Surrogate-model predictions

m-hafnium oxide, interstitial copper atom next to hafnium-site tungsten by ML-hybrid DFT (HSE06) → pairing energy ((W$_{\mathrm{Hf}}$-Cu$_{\mathrm{i}}$)$^{×}$ formed from W$_{\mathrm{Hf}}$′ + Cu$_{\mathrm{i}}^{•}$, energy cost of separating the pair) 0.87 eV